Within ML-r2SCAN+U, Mg14CoBaSe16 (Pmc21) (calculated at 300 K) is found to have a thermal-conductivity-weighted median phonon group velocity of 1.97 km/s. fluorcaphite (SrCa4(PO4)3F) (calculated at 300 K) was studied in ML-r2SCAN meta-GGA, where its thermal-conductivity-weighted median phonon group velocity equals 3.12 km/s. Within ML-r2SCAN+rVV10, NaBiS2 (R-3m) (calculated at 300 K) is found to have a thermal-conductivity-weighted median phonon group velocity of 2.00 km/s. TlCeSe2 (R-3m) (at 300 K) was studied in ML-r2SCAN+rVV10, where its thermal-conductivity-weighted median phonon group velocity equals 1.47 km/s. Within ML-r2SCAN meta-GGA, BaErCuS3 (Cmcm) (calculated at 300 K) is found to have a thermal-conductivity-weighted median phonon group velocity of 2.08 km/s. Within ML-r2SCAN+U, Tb3ONSe2 (C2/m) (calculated at 300 K) is found to have a thermal-conductivity-weighted median phonon group velocity of 2.06 km/s. ZnGa2Te3O (P1) (calculated at 300 K) was studied in ML-r2SCAN meta-GGA, where its thermal-conductivity-weighted median phonon group velocity equals 1.84 km/s. CaCd3Se4 (Cm) (calculated at 300 K) was studied in ML-r2SCAN meta-GGA, where its thermal-conductivity-weighted median phonon group velocity equals 1.46 km/s.